| Formula | Symmetry | Case | Method | Remark | Result |
|---|---|---|---|---|---|
| YTe on ZnS(001) | - | - | ML-r²SCAN with HSE06 band edges | this method failed a lab check | n-type SBH 0.84 eV |
| Tl3CeB2 | P6/mmm | (10-11) facet | ML-r2SCAN meta-GGA | - | meta-GGA (r2SCAN) adsorption energy for *F -1.90 eV |
| Zr | P63/mmc | dilute-limit Cu incorporation | ML-r2SCAN meta-GGA | - | E_sol relative to the pure solute element 0.58 eV |
| Ag4WO2N2 | P-1 | (100) surface, from the bulk band edges | ML-r2SCAN meta-GGA | - | VBM depth below vacuum 5.35 eV |
| 78.8SnO2–21.2Al2O3 glass (mol%) | - | - | ML-r²SCAN+rVV10 | a learned potential made the glass | energy of formation ΔEf -2.18 eV atom⁻¹ |
| ZnMg2H3O3F3 | R3m | - | ML-r²SCAN+U+rVV10 | - | electron effective mass 0.49 m₀ |
| V2Ca2ZnS8 | R-3 | (10-14) facet, from the bulk band edges | ML-HSE06 hybrid DFT | - | VBM depth below vacuum 6.87 eV |
| HfP2S8 | C2/m | Vac_P center | ML-HSE06 hybrid DFT | further charges may be stable | (+/0) thermodynamic transition level above the valence band edge 1.12 eV |
| CdCu2GeSe2O2 | Fmm2 | Vac_O center, in the growth that favours it most | ML-r²SCAN with HSE06 band edges | further charges may be stable | midgap formation energy 1.05 eV |
| Ta (110)/Ni2B (112) stack | - | - | ML-r²SCAN+rVV10 | this method failed a lab check | reversible work per unit area to separate the interface into two free surfaces 5.02 J/m^2 |
| La0.5Bi0.5InO3/PbTi0.75Ge0.25O3 on KNb0.5Sb0.5O3(001) | - | - | an ML model of a dielectric-dependent hybrid + spin-orbit coupling | this method failed a lab check | valence band lineup (La0.5Bi0.5InO3 measured from PbTi0.75Ge0.25O3) -0.21 eV |
| NbSnMg2O5N | P1 | (121) facet | ML-r2SCAN meta-GGA | - | γ_surf 1.37 J/m^2 |